Estimated by a model fitted to DFT

Mo2C(101) (Pbcn)/CdBr2(0001) (P6_3mc) interface by estimated r2SCAN+rVV10 (remark: this method failed a lab check: work of separation) => work of separation 0.68 J/m²
SnO(001) (P4/nmm)/Sm2O2S(01-11) (P-3m1) interface by estimated r2SCAN+rVV10 => work of separation 0.37 J/m²
I4/mmm TiAl3(001) on Fm-3m ErAs(100) by estimated r2SCAN+rVV10 => work of separation 1.86 J/m²
Cu2GeTe3(010) (Imm2)/Bi2O2Se(101) (I4/mmm) interface by estimated r2SCAN+rVV10 (remark: this method failed a lab check: work of separation) => work of separation 0.32 J/m²